Every entry in this file is a machine-learned estimate of what the listed functional would return, not a calculated or measured result. Some random noise has been added.

The surrogate HSE number for the stepwise interstitial binding energy of a vacant site bordered by four B in substitutional positions in elemental silicon (Si) after capturing an interstitial vanadium atom (remark: all defects neutral) is 3.5 eV.
The film-substrate work of separation (including relaxation, with the impurity remaining on the surface where it is more stable) for the Sn(100)/YF<sub>3</sub>(010) (β-YF3 structure) interface with an amount of oxygen equivalent to 0.92 ML (remark: this method failed a lab check: a work of adhesion's change between two substrates), according to surrogate r²SCAN+rVV10, is 0.5 J m⁻².
Q: What is the surrogate r²SCAN relaxed adhesion energy (work per area to split the interface, minimized over which surface keeps the impurity) for Ta<sub>2</sub>O<sub>5</sub>(100) (B-type pentoxide structure) coated with Ru(0001), with an amount of hydrogen equivalent to 2/3 ML at the boundary (remark: not checked against measurements)? A: 0.04 J m⁻².
Estimated binding energy (positive if they attract) (between neutral defects) for a substitutional platinum dopant neighboring tantalum at an interstitial site in Si-I (surrogate HSE): 1.9 eV.
For the segregation energy per dopant atom for boron at a site normally held by Si at the Si(001) face beneath a layer of Zr<sub>2</sub>Ag (relaxed from COD 1509570) (remark: an idealized interface), the surrogate r²SCAN value is -0.86 eV.
With surrogate r²SCAN, the impurity-modified work of separation for the interface between Bi(0001) and Ti-terminated Ti<sub>2</sub>AlN(0001) (211 MAX structure) containing sulfur impurities at 1.1e15 cm⁻² (remark: not checked against measurements) is about 0.3 J m⁻².
The value we adopt for the surrogate HSE E_bind (positive = bound) for neutral pair from neutral constituents of Ca on Ge's site next to Sr on Ge's site in diamond-cubic Ge (Fd-3m) is 2.6 eV.
The binding energy Eb (positive if bound) for neutral defects obtained with surrogate HSE for a zinc interstitial paired with barium replacing scandium in cubic Sc2O3 is 5.6 eV.
